Approximate values from a learned model for known or invented materials (not first-principles results).

[ML-r2SCAN meta-GGA] La-Zn-Ga-Al compound La4Zn2GaAl (#166), (01-12) surface: surface energy per unit area = 0.97 J/m²
[ML-r2SCAN meta-GGA] Sc8Sb2ZnSI8 (0 0 1) (#10): surface energy per unit area = 0.03 J/m²